Estimates from a network trained on simulations for known or invented materials (not first-principles results):

an ML model of the study of a defect (r²SCAN, against HSE06's band edges) predicts that interstitial Al in Mg2ZnO3 (space group P-3m1) (remark: further charges may be stable) has a defect formation energy for a midgap Fermi level, minimized over the allowed atomic chemical potentials of 4.19 eV.
ML-r²SCAN gives the (0001) surface of Ta2In12B5 (space group P6422) a work function Φ of 4.02 eV.
ML-r²SCAN+U gives the Ni2SnO4(1 1 -1) surface (space group No. 15) (from the bulk band edges) an E_vac − E_VBM of 5.87 eV.
ML-r²SCAN gives C15H10Br4N2 (space group No. 2) (remark: without LO-TO splitting) a highest optical phonon frequency at Γ of 3150 cm-1.
ML-HSE06 gives an O antisite on the Ac site in Ac(OH)3 (space group No. 176) (remark: further charges may be stable) a (0/-) level relative to the valence band maximum of 1.64 eV.
ML-HSE06 predicts that ZnRu2Ir (space group No. 123) has an estimated band-gap energy of 0.00 eV.
ML-PBEsol predicts that the Y5V3InO(1 1 0) surface (space group No. 216) has a surface energy γ of 1.28 J/m2.
ML-r²SCAN+rVV10 with HSE06 band edges predicts that P-3m1 La2O3(0001) on P-3m1 BaMg2P2(0001) has a hole barrier from La2O3 into BaMg2P2 of -2.45 eV.